# Output of a DFT surrogate for known or invented materials (not first-principles results)

Tc6RhAu in Pm-3, (201) surface
functional: ML-r2SCAN
surface energy: 2.55 J/m²

Ca2Cu(OH)6 in P21/c
functional: ML-r2SCAN+U, with HSE06's ε∞
static dielectric constant: 10.8

CaZn(SnO3)2 in R-3, no. 148, calcium self-interstitial (Ca_i)
functional: ML-DD-RSH-CAM
remark: further charges may be stable
transition level above valence band (+1/0): 5.61 eV

Cd3Rh/a-ZrO2 interface
functional: ML-r2SCAN
remark: a learned potential made the glass
unrelaxed work of separation: 0.65 J/m²

Ba2MgZn4F14 in C2/m, no. 12
functional: ML-HSE06
predicted band gap: 6.98 eV

Gd3CrO6 in R-3, no. 148
functional: ML-r2SCAN
remark: without LO-TO splitting
highest zone-center phonon frequency: 625 cm⁻¹

InSb3 in R-3m, no. 166
functional: ML-r2SCAN+rVV10
shear modulus: 18.3 GPa

amorphous Te28Ge16In3Se53
functional: an ML model of a learned potential
density: 4.61 g/cm³

KInAs4 in Fdd2, no. 43, arsenic self-interstitial (As_i)
functional: ML-HSE06
remark: further charges may be stable
transition level above valence band (+1/0): 0.66 eV

PdAg4Au5 in Amm2, no. 38, (0 1 0) slab
functional: ML-r2SCAN
adsorption energy of CO by r2SCAN: -0.80 eV

FeAs in P-6m2, (21-31) surface
functional: ML-r2SCAN
surface energy: 1.07 J/m²

amorphous Al41Y23La20Ti16 oxide
functional: ML-r2SCAN
remark: a learned potential made the glass
formation energy: -3.40 eV/atom

ScCo in contact with Si(001), with interfacial Cl
functional: ML-r2SCAN with HSE06 band edges
remark: this method failed a lab check
electron barrier: 0.24 eV

Lu2Ni3Si5 in Ibam, no. 72
functional: ML-r2SCAN
formation energy: -0.76 eV per atom

Zn3ZrHf2N6 in Cc, no. 9
functional: ML-r2SCANh
remark: without LO-TO splitting
highest zone-center phonon frequency: 746 cm⁻¹

ZnFeHf2O6 in C2/c
functional: ML-r2SCAN+U
formation energy: -2.89 eV per atom